Approximate values from a learned model for real and hypothetical materials (not first-principles results).

[ML-r²SCAN+rVV10] ordered Cs2.5Li0.5Bi [P63/mmc, No. 194]: electron band mass = 0.183 m_e
[ML-r²SCAN] LaZn in contact with InP(110): interfacial energy γ = -1.90 J/m^2
[ML-r²SCAN+rVV10] TiAl(101)/Li2O(110) (antifluorite structure) interface (remark: this method failed a lab check): interfacial cleavage energy = 1.43 J/m^2
[ML-r²SCAN+rVV10] a-Pb0.55Ba0.26Bi0.19O1.1 (remark: a learned potential made the glass): Young's modulus (Y) = 30.2 GPa
[ML-r²SCAN] MgAl6SiAs8 [P-421m], (104) surface: VBM depth below vacuum = 5.46 eV
[ML-r²SCAN] Gd4Mn3O12 [P-1, No. 2]: formation energy from the elements = -2.96 eV per atom
[ML-r²SCAN] ScZrPt2 [P4/mmm], (113) surface: γ_surf = 1.51 J/m^2
[ML-r²SCAN+rVV10] FrCo2S3 [Cmcm, No. 63]: B0 = 24.9 GPa